Neural-network predictions.

Crystal  Theory  GB segregation free energy [eV]
In in the Ru matrix (T = 550 K)  ML-DFT-r2SCAN  -0.74
Ga in the Pt matrix (T = 400 K)  ML-DFT-r2SCAN  -0.13
Sn in Rh at 550 K  ML-DFT-r2SCAN  -0.55
Ge in the Cu matrix (T = 550 K)  ML-DFT-r2SCAN  -0.39
I in Rh at 400 K  ML-DFT-r2SCAN  -1.37
B in Ni at 700 K  ML-DFT-r2SCAN  -1.60
Pd in the Al matrix (T = 850 K)  ML-DFT-r2SCAN  -0.37
Rh in the Ta matrix (T = 600 K)  ML-DFT-r2SCAN  -0.60
Zr in Mo at 600 K  ML-DFT-r2SCAN  -0.62
Co in Pt at 700 K  ML-DFT-r2SCAN  0.05
Rh in the Cu matrix (T = 650 K)  ML-DFT-r2SCAN  -0.13
Y in the Mo matrix (T = 600 K)  ML-DFT-r2SCAN  -1.44
Zr in Al at 750 K  ML-DFT-r2SCAN  -0.43
Re in Al at 700 K  ML-DFT-r2SCAN  -0.29
Hg in Al at 650 K  ML-DFT-r2SCAN  -0.43
B in the Al matrix (T = 450 K)  ML-DFT-r2SCAN  -0.86
Hf in the Ag matrix (T = 700 K)  ML-DFT-r2SCAN  -0.08
Co in the Rh matrix (T = 750 K)  ML-DFT-r2SCAN  -0.18
Bi in Rh at 550 K  ML-DFT-r2SCAN  -0.94
C in the Rh matrix (T = 500 K)  ML-DFT-r2SCAN  -0.77
In in the Ni matrix (T = 700 K)  ML-DFT-r2SCAN  -0.73
Ta in the Ni matrix (T = 700 K)  ML-DFT-r2SCAN  -0.51
Sn in Ti at 550 K  ML-DFT-r2SCAN  -0.23
Se in the Al matrix (T = 800 K)  ML-DFT-r2SCAN  -0.87